Output of a DFT surrogate for real and hypothetical materials

Calculations on LaCdO2Br in #38 with ML-HSE06 yield an estimated VBM–CBM gap of 3.65 eV. Calculations on the (10-2) surface of GaCr3S5 in P21/m with ML-r2SCAN+D4 yield a surface energy σ of 0.49 J/m². Calculations on the (112) surface of Fr4TiSe4 in I-42m (from the bulk band edges) with ML-r2SCAN+rVV10 yield an ionization energy of 3.58 eV. Calculations on a-Bi20Si16Se44S20 (at.%) with ML-r2SCAN+D3 (remark: a learned potential made the glass) yield an estimated band gap (tail states excluded) of 1.94 eV. Calculations on Tl8In2SiO11 in #58 (300 K) with ML-r2SCAN yield a lattice thermal conductivity κ_l in the absence of isotopic disorder of 0.69 W/m·K. Calculations on Nb3Ge on α-Ga2O3(11-20) with ML-r2SCAN with HSE06 band edges (remark: this method failed a lab check) yield an n-SBH of 0.49 eV. Calculations on a-SiO2/a-HfO2 (oxide layer: 50% Lu + 50% Gd) with ML-r2SCAN (remark: a learned potential made the glass; this method failed a lab check; the HfO2 is largely crystalline) yield a change in threshold voltage of -0.344 V. Calculations on sulfur dissolved at low concentration in iridium in #225 with ML-r2SCAN yield a heat of solution with respect to the pure elemental solute of 2.83 eV.